Surrogate-model predictions

Crystal & Space group & Case & Method & Remark & Result \\
\hline
α-Al₂O₃ & #167 & interstitial K atom paired with an Al-on-O antisite & surrogate DFT-HSE06 & shallow levels aren't counted & (0/-2) CTL below the CBM 0.47 eV \\
monoclinic HfO₂ & - & Mo-for-Hf substitution paired with a Lu-for-Hf substitution & estimated DFT-HSE06 & shallow levels aren't counted & (+1/0) CTL below the CBM 2.87 eV \\
α-quartz SiO₂ & #154 & interstitial vanadium atom paired with an interstitial Li atom & surrogate DFT-HSE06 & shallow levels aren't counted & (+1/0) CTL below the CBM 2.63 eV \\